# Predictions of a model fitted to DFT for real and hypothetical materials

We ran ML-r2SCAN meta-GGA on BaAl₆Ge₃Te₆ (I4̄2d) and found that its lattice contribution to the thermal conductivity at 300 K (directional average, single isotope per element, r2SCAN + BTE) is 1.6 W/mK.

When a-Ga₀.₅Si₀.₂₂B₀.₁₅Al₀.₁₃O₁.₆₁ is calculated with ML-r²SCAN+rVV10 (remark: a learned potential made the glass), the modulus of elasticity in tension is 84 GPa.

We ran ML-r²SCAN+rVV10 on CsSr₂IrO₆ (P2₁/c) and found that its predicted band gap Eg is 0.1 eV.

When a C15 LuIr₂ (111) contact on rhombohedral NaHF₂ (011̄2) is calculated with ML-r²SCAN+rVV10 with HSE06 band edges (remark: this method failed a lab check), the barrier height ΦBn is 1.7 eV.

We ran ML-r2SCAN meta-GGA on a (211) slab of MgMo₃C₃ (Pm3̄m) and found that its work function φ is 4.0 eV.

We ran ML-r²SCAN+rVV10 on monolayer SnSe on PdBi2 and found that its energy per unit area to separate the interface into unrelaxed slabs is 0.5 J/m².

We ran ML-r2SCAN meta-GGA on amorphous Al58Hf28Si14 oxynitride with 69% N (remark: a learned potential made the glass) and found that its DC dielectric constant is 14.

We ran ML-r2SCAN meta-GGA on La₄Zn₃In₄Ag₄Au₁₉ (Pm) and found that its predicted band gap Eg is 0.0 eV.

When monolayer PbI2 on W(100) is calculated with ML-r²SCAN+rVV10, the energy per unit area to separate the interface into unrelaxed slabs is 2.6 J/m².

We ran ML-r2SCAN meta-GGA on Ni9Cu2Ga (P4/mmm) and found that its compression modulus is 204 GPa.

We ran ML-r2SCAN meta-GGA on Li₆Ca₉Hg₂As₁₂O₃₂ (R3̄m) and found that its compression modulus is 62 GPa.

We ran ML-HSE06 hybrid DFT on LaMgSnH (P3m1) and found that its predicted band gap Eg is 0.8 eV.